Predictions of a model fitted to DFT for materials that may not exist (not simulated directly):

Cr3GeB4(114) surface (space group Pmmm) | ML-r2SCAN | work function Φ 4.80 eV
MgZrSn(111) surface (space group P4/nmm) | ML-r2SCAN | work function Φ 4.11 eV